## YSc₂In₃Se₆ (#12), Eu_Y center
ML-r2SCAN+rVV10 with HSE06 band edges results
remark: further charges may be stable
transition level above valence band (0/-1): 0.1 eV

## SrCu₅As₃ (#63)
ML-r²SCAN results
formation energy: -0.3 eV per atom

## KMn₃Tl₅Br₄Cl₈ (#82)
ML-r2SCAN+U+rVV10 results
shear modulus: 7 GPa

## trigonal NiTe₂(0001) deposited on rhombohedral LaAlO₃(101̄1)
ML-r2SCAN+rVV10 with HSE06 band edges results
remark: this method failed a lab check
electron barrier: 2.5 eV